Estimates for ideal, clean interfaces

P4/mmm Sr2Nb5O9(001) on Pnma CuSbS2(001)
functional: ML-r²SCAN+rVV10
remark: this method failed a lab check: work of separation
work of separation: 1.2 J m-2

TiRe(110) grown on KErTe2(10-14)
functional: ML-r²SCAN+rVV10
remark: this method failed a lab check: work of separation
work of separation: 1.7 J m-2